Output of a DFT surrogate:

With ML-r2SCAN+rVV10, we obtain for a-Ge0.71Ca0.2Ta0.09O1.845 (remark: a learned potential made the glass) a formation energy per atom of -2.1 eV atom⁻¹.
With ML-r2SCAN+rVV10, we obtain for C9H9NO2 (space group P-1, no. 2) a bulk modulus K of 14 GPa.
Calculations on bilayer MnSe with ML-r2SCAN+rVV10 (remark: this method failed a lab check) yield an ideal work of separation of 0.35 J/m².
Calculations on NbW on amorphous HfO2 with 4.5 O/nm² between them with ML-r²SCAN (remark: a learned potential made the glass) yield an unrelaxed Wad of 3.3 J/m².
Calculations on a-Mg0.93Sr0.07O with an ML model of a learned potential yield a mass density of 3.1 g/cm^3.
With ML-HSE06+SOC, we obtain for the SiGe (Ge fraction 0.1875)–SiGe (Ge fraction 0.09375) heterointerface, coherently strained to (110)-oriented GaAs (remark: this method failed a lab check) a valence band step from Si0.90625Ge0.09375 to Si0.8125Ge0.1875 of 0.1 eV.
Calculations on the (100) surface of BiTeS4 (space group P2/m, no. 10) with ML-r²SCAN yield a fluorine adsorption energy calculated with the r²SCAN functional of 0.6 eV.
Calculations on the (001) surface of Ag2HgSiSe3O (space group Cm, no. 8) with ML-r²SCAN yield a surface energy of 0.2 J/m².